Predictions of a model fitted to DFT for known or invented materials (not calculations):

Y2ScAlO6 (space group P21/c, No. 14) by ML-HSE06 hybrid DFT => estimated Eg 6.6 eV
hcp wolfram, dilute Pd solute by ML-r²SCAN+rVV10 => E_sol relative to the pure solute element 1.0 eV